Rough figures, taken from calculations and perturbed at random

According to approximate r²SCAN, Sb migration by the interstitial mechanism in SiO2 [P3221] (α-quartz, charge -1) (remark: r2SCAN's barrier changed by +0.34 eV from the smaller supercell to the larger, so it may not be converged in the cell's size; The lowest form's or the saddle's largest moves, in the smaller cell and then in HSE06, add up to over 0.8 Å, so HSE06's value is less sure) has a [0 0 1] migration barrier of 1.07 eV.
According to approximate HSE06, a defect pair of a Sn-on-Hf substitution and a S-on-O substitution in monoclinic hafnium dioxide [P21/c] (remark: S_O–Sn_Hf(+8) has rearranged away from the named sites; the host may rearrange around S_O–Sn_Hf(+8); S_O–Sn_Hf(+8) may not be converged; the host may rearrange around S_O–Sn_Hf(+6); S_O–Sn_Hf(+6) may not be converged; a level of S_O–Sn_Hf may be missing) has a (8+/6+) CTL above the VBM of 0.13 eV.
According to approximate HSE06, N on O's site next to a vacancy of Zn in InGaZnO4 [P2/m] (an ordered alloy) (remark: N_O–v_Zn(-3) can rearrange into a lower defect; N_O–v_Zn can rearrange into a lower defect; at or just beyond a band edge in HSE06) has a (2-/3-) CTL above the VBM of 3.72 eV.
According to approximate HSE06, a defect pair of an Y-on-Al substitution and an O-on-N substitution in 2H-aluminium nitride has an E_bind (energy released on pairing) for O_N[1+] + Y_Al[0] ⇌ (O_N–Y_Al)[1+] of 0.75 eV.
According to approximate r²SCAN, migration of the Hf_Ga–V_Ga pair in hexagonal gallium mononitride [P63mc] (wurtzite, q=-2) has an Em in the (0 0 1) plane of 2.38 eV.
At the approximate HSE06 level, F on O's site next to Sc on Hf's site in HfZrO4 [Pc] (an ordered alloy) shows a (1-/2-) CTL above the VBM of 5.4 eV.
According to approximate r²SCAN, F diffusing interstitially in orthorhombic nickel monosilicide [Pnma] (orthorhombic) has a [0 1 0] migration barrier of 0.5 eV.
At the approximate HSE06 level, C on Si's site next to Cl on C's site in 4H-SiC [P63mc] (remark: C_Si–Cl_C can rearrange into a lower defect) shows an E_bind (energy released on pairing) for EF at midgap of 2.44 eV.
According to approximate HSE06, a defect pair of a Si-on-B substitution and a Si-on-B substitution in hexagonal boron nitride (remark: Si_B–Si_B(-2) has rearranged away from the named sites) has an E_bind (energy released on pairing) for Si_B[1-] + Si_B[1-] ⇌ (Si_B–Si_B)[2-] of 0.18 eV.
At the approximate HSE06 level, Ca on La's site next to a vacancy of O in rhombohedral LaAlO3 [R-3c] shows a (0/1-) CTL below the CBM of 1.94 eV.
According to approximate HSE06, Mg on C's site next to Mg on C's site in C [Fd-3m] (remark: Mg_C–Mg_C(+2) is lower with its parts further apart; Mg_C–Mg_C(+2) may not be converged; a lower state of Mg_C–Mg_C(+2) may be missing) has an E_bind (energy released on pairing) for Mg_C[1+] + Mg_C[1+] ⇌ (Mg_C–Mg_C)[2+] of 2.86 eV.
According to approximate HSE06, a defect pair of a Cu interstitial defect and a La-on-Al substitution in α-aluminium oxide (remark: La_Al–Cu_i(+2) is lower with its parts further apart) has a (2+/1+) CTL above the VBM of 2.89 eV.